Estimates for ideal, clean interfaces

estimated r2SCAN+rVV10 predicts that the Fm3̄m DyH₂ (111)/P3̄m1 MgI₂ (0001) interface (remark: this method failed a lab check: work of separation) has an interfacial work of separation of 0.17 J/m².

estimated r2SCAN+rVV10 gives the P6₃/mmc Mg (101̄1)/P6₃/mmc TiSe (101̄0) interface an interfacial work of separation of 0.96 J/m².

estimated r2SCAN+rVV10 gives the Immm Rb₂PtS₂ (011)/Pmc2₁ AlGaN₂ (010) [wurtzite (10-10)] interface an interfacial work of separation of 0.55 J/m².

estimated r2SCAN+rVV10 gives the I4/mcm W₅Si₃ (100)/I4₁/amd ScVO₄ (110) interface (remark: this method failed a lab check: work of separation) an interfacial work of separation of 1.36 J/m².

estimated r2SCAN+rVV10 gives a Ce (111)/baddeleyite-structured ZrO₂ (001) stack (remark: this method failed a lab check: a work of adhesion's change between two substrates) an interfacial work of separation of 2.1 J/m².

estimated r2SCAN+rVV10 gives the P6₃/mmc Zr (101̄0)/Pm3̄m RuAl (100) interface an interfacial work of separation of 5.82 J/m².

estimated r2SCAN+rVV10 gives C2/m Nb6C5(11-1) on P63/mmc Mg(0001) an interfacial work of separation of 2.58 J/m².

estimated r2SCAN+rVV10 predicts that the Fm3̄m ScB₁₂ (110)/Fm3̄m Mg₂Ge (110) interface (remark: this method failed a lab check: work of separation) has an interfacial work of separation of 2.25 J/m².